| crystal | method | remark | result |
|---|---|---|---|
| Hg0.625Zn0.375Se0.0625Te0.9375/CdTe0.625S0.375 on a (110) CdTe substrate | ML-HSE06 + SOC | this method failed a lab check | band offset CBM(CdS0.375Te0.625) − CBM(Hg0.625Zn0.375Se0.0625Te0.9375) 0.32 eV |
| GaAs0.25P0.5Sb0.25/Zn0.375Cd0.0625Mg0.5625S0.75Se0.125Te0.125 on a (001) In0.5625Al0.4375P substrate | ML-HSE06 + SOC | this method failed a lab check | band offset CBM(Zn0.375Cd0.0625Mg0.5625S0.75Se0.125Te0.125) − CBM(GaAs0.25P0.5Sb0.25) 0.03 eV |
| Al0.875Ga0.125As0.75Sb0.25/GaSb0.5As0.5 on a (001) InP substrate | ML-HSE06 + SOC | this method failed a lab check | band offset CBM(GaAs0.5Sb0.5) − CBM(Al0.875Ga0.125As0.75Sb0.25) -0.25 eV |
| In0.375Al0.4375Ga0.1875As/GaSb0.6875As0.3125 on a (001) InP substrate | ML-HSE06 + SOC | this method failed a lab check | band offset CBM(GaAs0.3125Sb0.6875) − CBM(In0.375Al0.4375Ga0.1875As) 0.15 eV |
| Si0.125Ge0.875/Si0.6875Ge0.3125 on Ge(001) | ML-HSE06 + SOC | this method failed a lab check | band offset CBM(Si0.6875Ge0.3125) − CBM(Si0.125Ge0.875) -0.54 eV |
| Ga0.0625In0.9375As/Hg0.1875Zn0.8125Se0.25Te0.75 on a (110) GaSb substrate | ML-HSE06 + SOC | this method failed a lab check | band offset CBM(Hg0.1875Zn0.8125Se0.25Te0.75) − CBM(In0.9375Ga0.0625As) 0.92 eV |
| InSb0.1875As0.8125/GaAs on a (001) Al0.4375Ga0.5625Sb substrate | ML-HSE06 + SOC | this method failed a lab check | band offset CBM(GaAs) − CBM(InAs0.8125Sb0.1875) 0.14 eV |
| In0.375Al0.625As0.5625P0.4375/Al0.625In0.375As on a (110) GaAs substrate | ML-HSE06 + SOC | this method failed a lab check | band offset CBM(In0.375Al0.625As) − CBM(In0.375Al0.625As0.5625P0.4375) 0.00 eV |
| Ga0.5625In0.4375As/In0.375Al0.3125Ga0.3125As on a (110) InP substrate | ML-HSE06 + SOC | this method failed a lab check | band offset CBM(In0.375Al0.3125Ga0.3125As) − CBM(In0.4375Ga0.5625As) 0.30 eV |
| In0.1875Al0.8125As0.875Sb0.125/In0.4375Al0.5625As0.8125P0.1875 on a (001) InP substrate | ML-HSE06 + SOC | this method failed a lab check | band offset CBM(In0.4375Al0.5625As0.8125P0.1875) − CBM(In0.1875Al0.8125As0.875Sb0.125) -0.15 eV |
| GaAs0.6875Sb0.3125/InAs0.0625P0.9375 on InP(110) | ML-HSE06 + SOC | this method failed a lab check | band offset CBM(InAs0.0625P0.9375) − CBM(GaAs0.6875Sb0.3125) 0.05 eV |
| Al0.5Ga0.5As0.875Sb0.125/In0.0625Al0.9375As0.125P0.875 on In0.5Al0.5P(001) | ML-HSE06 + SOC | this method failed a lab check | band offset CBM(In0.0625Al0.9375As0.125P0.875) − CBM(Al0.5Ga0.5As0.875Sb0.125) -0.55 eV |
| GaSb/InP0.9375As0.0625 on a (001) CdSe0.75Te0.25 substrate | ML-HSE06 + SOC | this method failed a lab check | band offset CBM(InAs0.0625P0.9375) − CBM(GaSb) -0.45 eV |
| In0.6875Al0.3125As0.5625Sb0.4375/Cd0.625Hg0.375Se on a (110) GaSb substrate | ML-HSE06 + SOC | this method failed a lab check | band offset CBM(Hg0.375Cd0.625Se) − CBM(In0.6875Al0.3125As0.5625Sb0.4375) -0.71 eV |
| Al0.125Ga0.875Sb/Al0.375Ga0.625Sb on InP(110) | ML-HSE06 + SOC | this method failed a lab check | band offset CBM(Al0.375Ga0.625Sb) − CBM(Al0.125Ga0.875Sb) 0.03 eV |
| Ge/Hg0.4375Zn0.5625S on GaAs(001) | ML-HSE06 + SOC | this method failed a lab check | band offset CBM(Hg0.4375Zn0.5625S) − CBM(Ge) -0.53 eV |
| InP0.9375As0.0625/GaSb0.4375As0.5625 on a (001) InP substrate | ML-HSE06 + SOC | this method failed a lab check | band offset CBM(GaAs0.5625Sb0.4375) − CBM(InAs0.0625P0.9375) 0.13 eV |
| In0.25Al0.0625Ga0.6875As0.5P0.5/Ga0.625Al0.375As on a (001) AlAs0.9375P0.0625 substrate | ML-HSE06 + SOC | this method failed a lab check | band offset CBM(Al0.375Ga0.625As) − CBM(In0.25Al0.0625Ga0.6875As0.5P0.5) 0.21 eV |
| AlSb0.25P0.75/Al0.5625Ga0.4375As0.8125Sb0.1875 on a (001) GaAs substrate | ML-HSE06 + SOC | this method failed a lab check | band offset CBM(Al0.5625Ga0.4375As0.8125Sb0.1875) − CBM(AlP0.75Sb0.25) 0.44 eV |
| Si0.03125Ge0.96875/Si0.5625Ge0.4375 on Si0.5Ge0.5(001) | ML-HSE06 + SOC | this method failed a lab check | band offset CBM(Si0.5625Ge0.4375) − CBM(Si0.03125Ge0.96875) -0.29 eV |
| Ga0.375In0.625As/In0.6875Al0.3125As0.875P0.125 on a (110) GaAs substrate | ML-HSE06 + SOC | this method failed a lab check | band offset CBM(In0.6875Al0.3125As0.875P0.125) − CBM(In0.625Ga0.375As) 0.29 eV |
| Ga0.9375In0.0625P/In0.125Al0.75Ga0.125As on a (110) Ge substrate | ML-HSE06 + SOC | this method failed a lab check | band offset CBM(In0.125Al0.75Ga0.125As) − CBM(In0.0625Ga0.9375P) 0.02 eV |
| GaSb0.3125As0.6875/InP0.5As0.5 on a (001) GaAs substrate | ML-HSE06 + SOC | this method failed a lab check | band offset CBM(InAs0.5P0.5) − CBM(GaAs0.6875Sb0.3125) -0.41 eV |
| Mg0.5625Cd0.4375Se/In0.1875Al0.8125As0.6875Sb0.3125 on a (001) GaAs0.125P0.875 substrate | ML-HSE06 + SOC | this method failed a lab check | band offset CBM(In0.1875Al0.8125As0.6875Sb0.3125) − CBM(Cd0.4375Mg0.5625Se) 0.17 eV |